Properties predicted by machine learning for real and hypothetical materials.

| formula | space group | theory | remark | estimated bandgap [eV] |
|---|---|---|---|---|
| VIn3O6 | Ia-3, No. 206 | ML-r²SCAN | - | 0.51 |
| ordered Hf0.875Ti0.125Te0.875Se0.125S | Cmmm, No. 65 | ML-r2SCAN+rVV10 | - | 0.00 |
| Cu3BaF8 | C2/c, No. 15 | ML-r²SCAN | - | 1.53 |
| NdGa4Si3C3N5 | R3m | ML-r²SCAN | 4f levels left out | 1.68 |
| Li2TmTl2B6Rh | Imm2 | ML-r²SCAN | 4f levels left out | 0.00 |
| PtRh2MgB | P4/mmm, No. 123 | ML-r²SCAN | - | 0.00 |
| TlPd5As | P4/mmm, No. 123 | ML-r2SCAN+rVV10 | - | 0.00 |
| C14H16N4O3 | P-1, No. 2 | ML-r2SCAN+rVV10 | - | 2.53 |